Estimated by a model fitted to DFT

ML-estimated r2SCAN+rVV10 run on NbRh3(110) [Pm-3m]/VIr3(100) [Pm-3m] interface finished: work per unit area to separate the interface into two free surfaces = 5.51 J/m2
ML-estimated r2SCAN+rVV10 run on V3Sn(100) [Pm-3n]/barium sulfide (100) [Fm-3m] interface (remark: this method failed a lab check: work of separation) finished: work per unit area to separate the interface into two free surfaces = 0.94 J/m2
ML-estimated r2SCAN+rVV10 run on nickel germanide (001) [Pnma]/copper germanide (001) [Pmmn] interface finished: work per unit area to separate the interface into two free surfaces = 2.29 J/m2
ML-estimated r2SCAN+rVV10 run on sodium(110) [Im-3m]/indium disilicate (010) [C2/m] interface (remark: this method failed a lab check: work of separation) finished: work per unit area to separate the interface into two free surfaces = 2.32 J/m2
ML-estimated r2SCAN+rVV10 run on lead fluoride (110) [Fm-3m]/cadmium silicon arsenide (101) [I-42d] interface finished: work per unit area to separate the interface into two free surfaces = 0.41 J/m2
ML-estimated r2SCAN+rVV10 run on BeO2H2(011) [P212121]/lithium antimonide (111) [Fm-3m] interface finished: work per unit area to separate the interface into two free surfaces = 0.55 J/m2
ML-estimated r2SCAN+rVV10 run on Zn(0001) on C(110) (diamond structure) (remark: this method failed its lab check) finished: reversible work per unit area to separate the interface into two free surfaces = 2.5 J/m2
ML-estimated r2SCAN+rVV10 run on YGe(010) [Cmcm]/Ti6O(0001) [P-31c] interface finished: work per unit area to separate the interface into two free surfaces = 3.17 J/m2
ML-estimated r2SCAN+rVV10 run on aluminum phosphide (111)B [F-43m]/titanium dioxide (100) [P42/mnm] interface finished: work per unit area to separate the interface into two free surfaces = 0.57 J/m2
ML-estimated r2SCAN+rVV10 run on strontium nitride bromide (0001) [R-3m]/praseodymium oxytelluride (101) [I4/mmm] interface finished: work per unit area to separate the interface into two free surfaces = 0.29 J/m2
ML-estimated r2SCAN+rVV10 run on Fm-3m Ca(100) on R32 Ni3Se2(10-11) finished: work per unit area to separate the interface into two free surfaces = 1.95 J/m2
ML-estimated r2SCAN+rVV10 run on trichromium silicide (111) [Pm-3n]/Sb2Te(0001) [P-3m1] interface finished: work per unit area to separate the interface into two free surfaces = 2.61 J/m2
ML-estimated r2SCAN+rVV10 run on TaRu(110) [P4/mmm]/SrAg5(10-10) [P6/mmm] interface finished: work per unit area to separate the interface into two free surfaces = 2.64 J/m2
ML-estimated r2SCAN+rVV10 run on PaAs(100) [Fm-3m]/Co2FeAl(111) [Fm-3m] interface finished: work per unit area to separate the interface into two free surfaces = 4.11 J/m2
ML-estimated r2SCAN+rVV10 run on arsenic telluride (001) [C2/m]/AlGaN2(100) [Pmc21] [wurtzite (11-20)] interface finished: work per unit area to separate the interface into two free surfaces = 0.71 J/m2
ML-estimated r2SCAN+rVV10 run on tantalum nitride (100) [Fm-3m]/LaMg3(111) [Fm-3m] interface finished: work per unit area to separate the interface into two free surfaces = 2.08 J/m2
ML-estimated r2SCAN+rVV10 run on Na(110) on Ti-ended Ti2AlN(0001) (211 MAX structure) (remark: this method has passed no lab check, and failed one on pairs that react) finished: reversible work per unit area to separate the interface into two free surfaces = 1.57 J/m2
ML-estimated r2SCAN+rVV10 run on gold(110) [Fm-3m]/Ga2AsP(112) [P-4m2] [zincblende (110)] interface (remark: this method failed a lab check: work of separation) finished: work per unit area to separate the interface into two free surfaces = 1.43 J/m2
ML-estimated r2SCAN+rVV10 run on erbium(0001) [P63/mmc]/ditungsten carbide (010) [Pbcn] interface finished: work per unit area to separate the interface into two free surfaces = 4.4 J/m2
ML-estimated r2SCAN+rVV10 run on gold(001) on lanthanum gallate (120) (remark: this method failed a lab check: a work of adhesion's change between two substrates) finished: reversible work per unit area to separate the interface into two free surfaces = 0.89 J/m2
ML-estimated r2SCAN+rVV10 run on dimolybdenum nitride (001) [I41/amd]/Ti8C5(01-12) [R-3m] interface finished: work per unit area to separate the interface into two free surfaces = 5.05 J/m2
ML-estimated r2SCAN+rVV10 run on ditantalum boride (001) [I4/mcm]/molybdenum mononitride (10-10) [P63mc] interface finished: work per unit area to separate the interface into two free surfaces = 5.18 J/m2
ML-estimated r2SCAN+rVV10 run on iron monostannide (10-10) [P6/mmm]/AuZn(111) [Pm-3m] interface finished: work per unit area to separate the interface into two free surfaces = 2.03 J/m2
ML-estimated r2SCAN+rVV10 run on V6Si5(011) [Ibam]/Nb2AlC(10-10) [P63/mmc] interface finished: work per unit area to separate the interface into two free surfaces = 2.66 J/m2
ML-estimated r2SCAN+rVV10 run on Ga2AsP(112) [P-4m2] [zincblende (110)]/lanthanum zirconate (110) [Fd-3m] interface finished: work per unit area to separate the interface into two free surfaces = 0.9 J/m2
ML-estimated r2SCAN+rVV10 run on Fm-3m VH2(111) on C2/m Ga4GeO8(20-1) (remark: this method failed a lab check: work of separation) finished: work per unit area to separate the interface into two free surfaces = 1.03 J/m2
ML-estimated r2SCAN+rVV10 run on pentamolybdenum trisilicide (110) [I4/mcm]/RuGa2(111) [Fddd] interface (remark: this method failed a lab check: work of separation) finished: work per unit area to separate the interface into two free surfaces = 3.12 J/m2
ML-estimated r2SCAN+rVV10 run on Im-3m Mo(110) on Im-3m Cr(100) finished: work per unit area to separate the interface into two free surfaces = 3.79 J/m2
ML-estimated r2SCAN+rVV10 run on copper germanium telluride (121) [Imm2]/Ti2AlC(0001) [P63/mmc] interface finished: work per unit area to separate the interface into two free surfaces = 3.24 J/m2
ML-estimated r2SCAN+rVV10 run on vanadium(110) on yttrium orthoaluminate (010) (remark: this method failed a lab check: a work of adhesion's change between two substrates) finished: reversible work per unit area to separate the interface into two free surfaces = 3.09 J/m2
ML-estimated r2SCAN+rVV10 run on P21/c La2Si2O7(001) on I-42d ZnCN2(100) finished: work per unit area to separate the interface into two free surfaces = 1.59 J/m2
ML-estimated r2SCAN+rVV10 run on diniobium carbide (100) [Pnma]/CaAg(001) [Cmcm] interface finished: work per unit area to separate the interface into two free surfaces = 2.17 J/m2